Estimates from a network trained on simulations for known or invented materials.

Calculations on Gd incorporated on the Na sublattice (GdNa) in NaDySe2 (space group #166) with ML-hybrid DFT (HSE06) (remark: further charges may be stable; 4f levels left out) yield an E(1+/0) - E_VBM of 2.64 eV.

With ML-DFT (r2SCAN), we obtain for Hf incorporated on the Lu sublattice (HfLu) in LuYAl2O6 (space group #31) (remark: further charges may be stable) an E(1+/0) - E_VBM of 6.02 eV.

Calculations on a P vacancy defect (VP) in Mg2SnGeP4 (space group #82) with ML-hybrid DFT (HSE06) (remark: further charges may be stable) yield an E(1+/0) - E_VBM of 0.88 eV.

With ML-DD-RSH-CAM, we obtain for antisite Al on the N sublattice (AlN) in Ca3Al2N4 (space group #15) (remark: further charges may be stable) an E(1+/0) - E_VBM of 2.22 eV.

With ML-r2SCAN+rVV10 with HSE06 band edges, we obtain for Ba incorporated on the Te sublattice (BaTe) in Y5Mn3Ag3Te4S6 (space group #12) (remark: further charges may be stable) an E(1+/0) - E_VBM of 0.83 eV.

With ML-DD-RSH-CAM, we obtain for N incorporated on the C sublattice (NC) in carborundum (SiC) (space group #216) (remark: further charges may be stable) an E(1+/0) - E_VBM of 2.47 eV.

With ML-r2SCAN+rVV10 with HSE06 band edges, we obtain for antisite Te on the Zn sublattice (TeZn) in Zn3TeSe2 (space group #9) (remark: further charges may be stable) an E(1+/0) - E_VBM of 0.85 eV.

Calculations on Li vacancy in Na2Li8O5 (space group P4/nmm) with ML-r2SCAN with HSE06 band edges (remark: further charges may be stable) yield an E(1+/0) - E_VBM of 0.51 eV.

With ML-DD-RSH-CAM, we obtain for F incorporated on the Se sublattice (FSe) in Ag2CdSnSe3S (space group #8) (remark: further charges may be stable) an E(1+/0) - E_VBM of 1.12 eV.

Calculations on P incorporated on the Si sublattice (PSi) in silicon(IV) selenide (SiSe2) (space group #14) with ML-r2SCAN+rVV10 with HSE06 band edges (remark: further charges may be stable) yield an E(1+/0) - E_VBM of 1.71 eV.

Calculations on Ba on Zn's site in BaZn2(PO4)2 (space group P21/c) with ML-r2SCAN with HSE06 band edges (remark: further charges may be stable) yield an E(1+/0) - E_VBM of 1.06 eV.

Calculations on interstitial H in Ba5Pt2O9 (space group P321) with ML-r2SCAN with HSE06 band edges (remark: further charges may be stable) yield an E(1+/0) - E_VBM of 2.03 eV.

Calculations on Ir on Sb's site in YNiSb (space group F-43m) with ML-r2SCAN with HSE06 band edges (remark: further charges may be stable) yield an E(1+/0) - E_VBM of 0.01 eV.

Calculations on Br incorporated on the S sublattice (BrS) in stannous sulfide (SnS) (space group #62) with ML-hybrid DFT (HSE06) (remark: further charges may be stable) yield an E(1+/0) - E_VBM of 1.18 eV.

Calculations on a H interstitial defect (H_i) in Cu2GaAlO4 (space group #164) with ML-hybrid DFT (HSE06) (remark: further charges may be stable) yield an E(1+/0) - E_VBM of 0.71 eV.

Calculations on Re on W's site in Pb3WO6 (space group C2/c) with ML-r2SCAN with HSE06 band edges (remark: further charges may be stable) yield an E(1+/0) - E_VBM of 2.10 eV.

Calculations on O incorporated on the N sublattice (ON) in In2AlN3 (space group #36) with ML-hybrid DFT (HSE06) (remark: further charges may be stable) yield an E(1+/0) - E_VBM of 2.06 eV.

Calculations on Sb incorporated on the Sn sublattice (SbSn) in ZnSn7H6O3F6 (space group #148) with ML-r2SCAN with HSE06 band edges (remark: further charges may be stable) yield an E(1+/0) - E_VBM of 2.49 eV.

Calculations on antisite S on the Cd sublattice (SCd) in Cd4Se3S (space group #25) with ML-hybrid DFT (HSE06) (remark: further charges may be stable) yield an E(1+/0) - E_VBM of 0.42 eV.

With ML-r2SCAN+rVV10 with HSE06 band edges, we obtain for As on O's site in Ba2OTe (space group P4/nmm) (remark: further charges may be stable) an E(1+/0) - E_VBM of 1.23 eV.

With ML-r2SCAN+rVV10 with HSE06 band edges, we obtain for Sm incorporated on the Ca sublattice (SmCa) in Ca2BiF (space group #14) (remark: further charges may be stable; 4f levels left out) an E(1+/0) - E_VBM of 1.40 eV.

Calculations on F on Ge's site in RhGe16F31 (space group P1) with ML-DD-RSH-CAM (remark: further charges may be stable) yield an E(1+/0) - E_VBM of 1.58 eV.

Calculations on N incorporated on the O sublattice (NO) in strontium zincate (SrZnO2) (space group #152) with ML-r2SCAN with HSE06 band edges (remark: further charges may be stable) yield an E(1+/0) - E_VBM of 1.04 eV.

Calculations on Ge on In's site in CuZn2InSe4 (space group I-42m) with ML-r2SCAN with HSE06 band edges (remark: further charges may be stable) yield an E(1+/0) - E_VBM of 1.26 eV.